Estimated by a model fitted to DFT

| Formula | Method | Work of separation [J/m²] |
|---|---|---|
| cubic TiN(100) grown on rock-salt PaAs(100) | estimated r2SCAN+rVV10 | 1.45 |